BCuO<sub>2</sub> (I-42d, No. 122), nitrogen dopant on an oxygen site; ML-DFT-HSE06 (remark: further charges may be stable); trap level E<sub>t</sub> − E<sub>v</sub> (0/-): 1.42 eV
FrNb<sub>2</sub>O<sub>8</sub>V (P-3m1, No. 164); ML-r2SCAN+U; conduction-band effective mass: 1.63 m_e
TiSe<sub>2</sub>/1L-GaS; ML-r2SCAN+rVV10 with HSE06 band edges (remark: this method failed a lab check); Schottky barrier to the conduction band: 1.86 eV
Cu<sub>2</sub>S<sub>4</sub>Se<sub>2</sub>Y<sub>3</sub> (I4/mmm, No. 139); ML-DFT-r2SCAN; bulk modulus K: 78 GPa
tugarinovite-type MoO<sub>2</sub>(−101)/Sb(0001) interface; ML-r2SCAN+rVV10 (remark: this method failed a lab check); interface separation energy: 0.33 J/m^2
As<sub>2</sub>Cu<sub>4</sub>LiRbSe<sub>8</sub> (Pmn2<sub>1</sub>, No. 31); ML-r2SCAN+rVV10; bulk modulus K: 44.9 GPa
a-Y-Si-Ta-Ti-O (cation ratio Y:Si:Ta:Ti = 40:36:19:5); ML-DFT-r2SCAN (remark: a learned potential made the glass); predicted electronic band gap taking tail states into account: 3.75 eV
Bi<sub>3</sub>La<sub>7</sub>O<sub>12</sub> (Cm, No. 8); ML-DFT-r2SCAN; heat of formation: -3.09 eV atom⁻¹
VGe3 (I4/mmm), (111) surface; ML-DFT-r2SCAN; surface formation energy: 1.02 J/m^2
K<sub>2</sub>O<sub>6</sub>PtRh<sub>2</sub> (C2/m, No. 12); ML-DFT-r2SCAN; conduction-band effective mass: 2.62 m_e
S<sub>4</sub>SiZn<sub>2</sub> (I-42m, No. 121); ML-DFT-r2SCAN; direction-averaged phonon thermal conductivity of the isotopically pure crystal at room temperature from the Boltzmann transport equation with r2SCAN: 13.1 W m-1 K-1
BaO<sub>4</sub>SrZn<sub>2</sub> (P2<sub>1</sub>, No. 4); ML-r2SCAN+U; predicted band gap E<sub>g</sub>: 2.71 eV
CoHfNiRu (Pmmm, No. 47); ML-DFT-r2SCAN; predicted band gap E<sub>g</sub>: 0.00 eV
Nb2V3Ge12Te6Se4 (I4/mmm); ML-DFT-r2SCAN; G: 42.1 GPa
cobalt-yttrium-phosphorus metallic glass (85 at.% Co, 10 at.% Y and 5 at.% P); ML-DFT-r2SCAN (remark: a learned potential made the glass); ρ: 7.91 g/cm^3
C<sub>2</sub>NO<sub>2</sub>Y<sub>6</sub> (P-3m1, No. 164), paired N-on-C and C-on-N antisites, charge: 0; ML-DFT-r2SCAN; energy cost of swapping two nearby atoms: -0.14 eV
Au<sub>14</sub>Ge<sub>3</sub>Sb<sub>3</sub>SrV<sub>3</sub> (R3m, No. 160); ML-r2SCAN+rVV10; bulk modulus K: 102 GPa
amorphous Al<sub>0.5</sub>Si<sub>0.5</sub>O<sub>1.07</sub>N<sub>0.46</sub>/GaN stack; ML-r2SCAN with hybrid band edges (remark: a learned potential made the glass; this method failed a lab check); CBM of the insulator relative to the semiconductor: 2.92 eV
amorphous As92Y8 oxynitride with 19% N; ML-DFT-r2SCAN (remark: a learned potential made the glass); predicted electronic band gap taking tail states into account: 2.67 eV
C<sub>2</sub>La<sub>2</sub>N<sub>4</sub>O (C2/c, No. 15); ML-DFT-r2SCAN (remark: without LO-TO splitting); highest optical phonon frequency at Γ: 2057 cm-1
AgGeS<sub>3</sub>Sc<sub>3</sub> (Imm2, No. 44), neutral vacancy on the sulfur sublattice, S-rich; ML-DFT-r2SCAN; E<sub>form</sub>: 3.76 eV
ZnF<sub>2</sub>(100) (P4<sub>2</sub>/mnm)/CuGaS<sub>2</sub>(110) (I-42d) interface; ML-r2SCAN+rVV10 with HSE06 band edges; VBM of the film relative to the substrate: -4.05 eV
O<sub>9</sub>Sn<sub>2</sub>Ta<sub>2</sub> (C2/c, No. 15); ML-DFT-r2SCAN (remark: without LO-TO splitting); highest optical phonon frequency at Γ: 887 cm-1
AsIrTi(101) surface (Pnma, No. 62); ML-DFT-r2SCAN; surface formation energy: 1.52 J/m^2
Ga<sub>0.3125</sub>In<sub>0.6875</sub>As–In<sub>0.0625</sub>Al<sub>0.5</sub>Ga<sub>0.4375</sub>As<sub>0.6875</sub>Sb<sub>0.3125</sub> heterointerface (substrate: GaAs(001)); ML-HSE06 + SOC (remark: this method failed a lab check); CBM of the second layer relative to the first layer: 0.86 eV
amorphous Ge21Ga18S50Se11; ML-r2SCAN+D3 (remark: a learned potential made the glass); predicted band gap E<sub>g</sub> excluding band-tail states: 2.13 eV
Ba<sub>2</sub>In<sub>4</sub>PdRhTi (Amm2, No. 38); ML-r2SCAN, quasi-harmonic to first order; average linear CTE at room temperature (r2SCAN): 14.5 ×10⁻⁶ K⁻¹
C<sub>3</sub>Cr<sub>3</sub>Ga<sub>3</sub>Hf<sub>2</sub>Mo (P-1, No. 2); ML-DFT-r2SCAN; bulk modulus K: 149 GPa
K2Te4O11 (P-1), (10-1) surface, from the bulk band edges; ML-DFT-HSE06; valence band maximum below the vacuum level: 6.45 eV
Pt(110) (Fm-3m)/NaHF<sub>2</sub>(01-12) (R-3m) contact; ML-r2SCAN+rVV10 with HSE06 band edges (remark: this method failed a lab check); Schottky barrier to the conduction band: 3.89 eV
CuNbS<sub>4</sub>Zn (Imma, No. 74); ML-DFT-r2SCAN; bulk modulus K: 88 GPa
S<sub>4</sub>TeZn<sub>5</sub>(210) surface (I-4, No. 82); ML-DFT-r2SCAN; valence band maximum below the vacuum level: 6.06 eV